Estimates, from a fitted model

Columns: ML-estimated index of refraction; ML-estimated enthalpy of formation [eV/atom]; ML-estimated Debye temperature Θ_D [K]; ML-estimated Young's modulus [gigapascals]
Rb3SbO3 (P213) is 1.7 -1.67 189 28
N2Rb8PdF6 is 1.6 -1.87 188 29
Ca2FeInAsO3 is 3.0 -2.10 339 120
NaCoBr3 is 1.8 -1.13 151 19
Cs3NdCr3S12 is 2.4 -1.10 193 28
ErAgS2 is 2.6 -1.52 223 65
BiCl0.4I0.6S is 3.2 -0.53 147 34
Zn0.8874Cd0.0986Te0.755Sb0.259 (F-43m) is 3.0 -0.47 224 60
ZrSeO is 2.8 -2.68 365 130
AlS is 2.5 -1.22 323 53
Al2SiO4.46F1.54H0.09 (Pnma) is 1.6 -3.49 859 280
Ca2Ti0.06Ru0.94O4 is 2.4 -2.51 401 120
Ga2SiO5 is 1.8 -2.61 603 200
ReH4AsO4 is 1.8 -1.00 239 28
NH4BaCl3 is 1.7 -1.36 242 28
MoS1.96Se0.04 is 3.8 -0.98 309 90
Cu2SiO4 is 2.0 -1.79 479 140
TeCl2O7H2 is 1.7 -0.41 210 22
Bi2Se2.85S0.15 (R-3m) is 5.1 -0.29 178 50
Li4Be3I2Cl8 is 1.7 -1.70 211 21
ScInO3 is 2.0 -2.92 510 200
Cs2CuI4H4O2 is 1.8 -1.06 125 15
RbSnClO6 is 1.6 -0.91 258 40
AgGa0.95In0.05S2 is 2.4 -0.63 251 56
TeP2H8Br6 (Fm-3m) is 2.0 -0.28 145 12
Pb0.47Cd0.53F2 is 1.7 -2.38 257 69
Fe0.7Mg0.19Sr0.01Mn0.1O2H2 (P-3m1) is 1.7 -1.39 487 80
Os0.5As0.5H2SNF10 is 1.4 -1.66 194 15
Zn0.419Co0.074Fe2.473O4 is 2.4 -1.72 537 170
Rb2Sr2Cr3O12 is 1.8 -2.29 277 43
BrCdCl3 is 1.9 -0.88 150 20
Sr2CO4 (P21/c) is 1.7 -2.79 367 74